Surrogate-model predictions

Calculations on the nearest-neighbour pair of Sn substituting for Hf and substitutional Cu on the Hf site in monoclinic HfO2 with ML-predicted HSE06 yield a binding energy for E_F pinned at mid-gap of 0.21 eV.
Calculations on the Na_i defect and Nb at a site normally held by Ga side by side in β-Ga2O3 with ML-predicted HSE06 yield a stabilization energy of the pair in Nb_Ga(+1) + Na_i(+1) → Nb_Ga–Na_i(+2) of -0.33 eV.